# A fitted model's guesses for materials that may not exist

| Formula | Space group | System | Theory | Remark | Result |
|---|---|---|---|---|---|
| Zn3Ni2Sn | Cmmm, #65 | - | ML-r²SCAN | - | Fermi-level DOS including spin-orbit effects 0.397 per eV per atom |
| La8GeBi3Te4 | R-3m, #166 | - | ML-r2SCAN+rVV10 | - | interband ε_2 at 1.5 eV 3.56 |
| BaKN | C2/m, #12 | calculated at 300 K | ML-r2SCAN+rVV10 | - | frequency at 50% cumulative lattice thermal conductivity 34.5 cm-1 |
| Ba5Re3O15Br | P6_3cm, #185 | calculated at 300 K | ML-r²SCAN | - | lattice thermal conductivity along the c axis 0.75 W m⁻¹ K⁻¹ |
| YPt5Al7 | Imm2, #44 | - | ML-r²SCAN | - | reflectivity (550 nm) 50.6 % |
| copper(001)–rock salt-type magnesium oxide (110) interface | - | - | ML-r2SCAN+rVV10 | - | interfacial spacing d 2.12 Å |
| HgMg2Se3 | Cc | (010) surface | ML-r2SCAN+rVV10 | - | mean in-plane tensile surface stress 0.14 N/m |
| Pb(TeCN)Cl | Pnma, #62 | - | ML-r2SCAN shifted to the HSE06 gap with spin–orbit coupling | - | n (E ∥ c, λ = 589 nm) 2.73 |
| amorphous B49Al18H8Hf25 at 2.239 g/cm³ | - | - | ML-r2SCAN with HSE06's shift | a learned potential made the glass; this method failed a lab check | refractive index at a wavelength of 633 nm 2.92 |
| Sc6MnNi | P-4, #81 | - | ML-r²SCAN | - | abs((N_↑ − N_↓)/(N_↑ + N_↓)) at E_F 1.5 % |
| ScWMoGa | F-43m, #216 | - | ML-r²SCAN | - | interband ε_2 at 1.5 eV 36.6 |
| Co6Pd3B | P6_3/mmc, #194 | - | ML-r²SCAN | - | theoretical density 9.6 g/cm3 |
| Zn8Si18O41(AlO3)2 | P1 | - | ML-r²SCAN | - | Young's modulus of elasticity 69 GPa |
| SiMnO3 | Pnma | - | ML-r²SCAN | - | Young's modulus of elasticity 193 GPa |
| Sb5Si4Sn | R-3m | - | ML-r²SCAN | - | Debye velocity 2.48 km s⁻¹ |
| Sn2Sb15Pb3 | P2_1/m, #11 | - | ML-r2SCAN+rVV10 | - | minimum plasma frequency 2.02 eV |
| Bi2Fe2O5 | Fmmm, #69 | - | ML-r2SCAN+U | - | valence band DOS mass 5.4 m_0 |
| rhenium(0001)–rock salt-type calcium oxide (001) interface | - | - | ML-r2SCAN+rVV10 | this method failed a lab check | metal–substrate work of adhesion W_a (not exceeding 2σ_metal) 0.95 J/m2 |
| Ba3SrPtO6 | R-3c, #167 | (10-110) surface, from the bulk band edges | ML-HSE | - | electron affinity χ 0.24 eV |
| SrPt2B | P6222 | - | ML-r²SCAN | - | 11 component of the elastic stiffness tensor in Voigt notation 177 GPa |
| Y6MgSc4AlGa2Au4 | R-3m, #166 | - | ML-r²SCAN | - | reflectance dip wavelength 456 nm |
| silicon triboride (010)/YNiBi(110) junction | - | - | ML-r2SCAN+rVV10 | - | minimum interfacial distance 2.13 Å |
| Sr2Bi2O2S3 | C2/m, #12 | - | ML-r²SCAN | - | phonon free energy F_ph(1000 K) -394 meV per atom |
| CePdAl | Pnma, #62 | - | ML-r²SCAN | - | 33 component of the elastic stiffness tensor in Voigt notation 121 GPa |